# ML estimates for real and hypothetical materials (not simulated directly)

NaPbF5 [C2/c]; ML-DFT-r2SCAN; effective mass of holes 8.1 m_0
Cd(0001)/ZrO2-ended BaZrO3(001); ML-r2SCAN+rVV10 with HSE06 band edges; Schottky barrier to the conduction band 1.56 eV
Se71Sb20B9 glass; ML-r2SCAN+rVV10 (remark: a learned potential made the glass); volumetric mass density 4.64 g/cc
VOF3 (vanadium oxytrifluoride) [No. 14], F_O + O_F antisite pair, charge: 0; ML-r2SCAN+rVV10; antisite pair formation energy (nearby sites) 0.28 eV